Estimates, from a fitted model

compound | ML-estimated atomic volume [Å³]
Na₂HgSe₂O = 22.8
NaCeTe₂ = 33.8
Sb2H2PdF14 = 13.69
K6Na3AlP4 = 28.8
tetragonal NdBiS₂O₀.₇F₀.₃ (P4/nmm) = 21.9
Cd4Hg2B2Te9 = 29.6
CsTaSe₂O₇ = 16.96
La4Te3 = 32.7